Estimates, from a fitted model

For each compound: ML-estimated Debye characteristic temperature [K]; ML-estimated thermal conductivity [W/m·K]
PrAl₂Ge₂: 307 28
GdMn3Cu2: 297 13
Sr₂Cu₀.₉₉Co₀.₀₁O₃: 440 2.9
NaAg3Ru4O12: 414 2.8
Bi2Cr0.08Rh3.42S2 [C2/m]: 200 2.2
YGeSb: 292 13
La₂Zn₅Sb: 278 9
YCu3Bi4O12: 349 2.1
WSe1.92S0.08: 233 25
ErPdBi₂: 160 14
Rh2Pb: 213 10
Ba₃ZnPtO₆: 324 1.3
Ca₂Ti₆Ge₃C₄: 565 21
TiGeO: 497 10
Lu₀.₇₃Sc₀.₂₇MnSi: 363 3.4
HfZnNi₄: 368 16
Cr0.57Ru0.43: 470 14
Au₀.₅Ni₀.₅Te₂: 191 2.2
BaPt₁₃: 229 29
PrAgCo₄: 267 14
PdBiS: 195 6.8
LaAlPd: 227 11
CePdS: 237 3.4
LaAgSe3: 212 1.0